A fitted model's guesses for materials that may not exist:

## CePu₇Mg₈Cl₄₂F₆ in P3̄1m, No. 162
ML-r²SCAN+rVV10 shifted to the HSE06 gap results
refractive index at 589 nm (across c): 1.85

## Rb₂CdSnTe₄ in I4̄2m, No. 121
ML-r²SCAN shifted to the HSE06 gap with spin–orbit coupling results
refractive index at 589 nm (across c): 3.05

## SrNb2O3(PO4)2 in R-3m
ML-r²SCAN shifted to the HSE06 gap results
refractive index at 589 nm (across c): 1.97

## FrKOsF₆ in P312, No. 149
ML-r²SCAN shifted to the HSE06 gap results
refractive index at 589 nm (across c): 1.49

## Sr₂Li₂SiSb₂Br₁₆ in P312, No. 149
ML-r²SCAN+rVV10 shifted to the HSE06 gap results
refractive index at 589 nm (across c): 2.19

## K₆ZnS₄ in P6₃mc, No. 186
ML-r²SCAN+rVV10 shifted to the HSE06 gap results
refractive index at 589 nm (across c): 1.97

## AgCuAl₂Te₄ in I4̄2m, No. 121
ML-r²SCAN+rVV10 shifted to the HSE06 gap results
refractive index at 589 nm (across c): 3.11

## Rb₂Tl₂V₂O₇ in P3̄m1, No. 164
ML-r²SCAN shifted to the HSE06 gap results
refractive index at 589 nm (across c): 2.07

## RbAg₂Be₂I₇ in R32, No. 155
ML-r²SCAN shifted to the HSE06 gap results
refractive index at 589 nm (across c): 2.02

## NiCr3O6 in R3
ML-r²SCAN+U shifted to the HSE06 gap results
refractive index at 589 nm (across c): 2.35

## potassium lanthanum sulfide (KLaS₂) in R3̄m, No. 166
ML-r²SCAN+rVV10 shifted to the HSE06 gap results
refractive index at 589 nm (across c): 2.27

## Rb₅NaO₂Se in P4/mmm, No. 123
ML-r²SCAN+rVV10 shifted to the HSE06 gap results
refractive index at 589 nm (across c): 1.88

## Tl₂CaMo₂O₈ in R3̄m, No. 166
ML-r²SCAN shifted to the HSE06 gap with spin–orbit coupling results
refractive index at 589 nm (across c): 2.12

## Sr₃Sc₂(TeO₃)₆ in I4̄2m, No. 121
ML-r²SCAN shifted to the HSE06 gap results
refractive index at 589 nm (across c): 2.05

## Li₂ZrP₂ in P3̄m1, No. 164
ML-r²SCAN shifted to the HSE06 gap results
refractive index at 589 nm (across c): 4.46

## Cu₄SP₁₀ in R3m, No. 160
ML-r²SCAN shifted to the HSE06 gap results
refractive index at 589 nm (across c): 3.98

## TiAs₂O₆F₂ in P3̄m1, No. 164
ML-r²SCAN+rVV10 shifted to the HSE06 gap results
refractive index at 589 nm (across c): 1.89

## Ba₂₄HgHf₅O₃₆ in P3̄, No. 147
ML-r²SCAN shifted to the HSE06 gap results
refractive index at 589 nm (across c): 2.02

## Ba₁₅SiW₇Au₂Se₁₈Br₂₈ in P3m1, No. 156
ML-r²SCAN+rVV10 shifted to the HSE06 gap results
refractive index at 589 nm (across c): 2.50

## TlNb₃O₆(SeO₃)₂ in P6₃, No. 173
ML-r²SCAN+rVV10 shifted to the HSE06 gap results
refractive index at 589 nm (across c): 2.22

## NaAcPo₂ in R3̄m, No. 166
ML-r²SCAN+rVV10 shifted to the HSE06 gap results
refractive index at 589 nm (across c): 3.29

## Mn3NbO8 in P63mc
ML-r²SCAN+U shifted to the HSE06 gap results
refractive index at 589 nm (across c): 2.73

## Zn₂GeSiAs₄ in I4̄, No. 82
ML-r²SCAN shifted to the HSE06 gap results
refractive index at 589 nm (across c): 4.10

## Na3In3PbO8 in R-3m
ML-r²SCAN shifted to the HSE06 gap results
refractive index at 589 nm (across c): 1.98